Estimated by a model fitted to DFT

1. alpha-Ge, first-neighbour pair formed by one In atom in place of a host Ge atom and Te occupying one Ge site: estimated HSE06 binding energy of the pair in charge state +1 0.89 eV